These calculated values have been blurred a little, so none is exact.

For the O–O complex (O_{i}–O_{i}) in bixbyite Y2O3 (remark: O_i–O_i(-4) is lower with its parts further apart), we find the approximate HSE metastable charge-state transition level (3-/4-) under the CBM to be about 3.5 eV.
The metastable charge-state transition level (-/2-) under the CBM obtained with approximate HSE for substitutional C on the Si site (C_{Si}) in beta-Si3N4 is about 1.4 eV.
The approximate HSE data give the metastable charge-state transition level (0/-) under the CBM for the Al–As complex (Al_{Si}–As_{Si}) in quartz (SiO2) (P3221, trigonal) as 1.79 eV.
Result for the Be–vacancy complex (Be_{Al}–V_{Al}) in AlAs (remark: the host may rearrange around Be_Al–v_Al(0); Be_Al–v_Al can rearrange into a lower defect), approximate HSE level, metastable charge-state transition level (0/-) under the CBM: 0.8 eV.
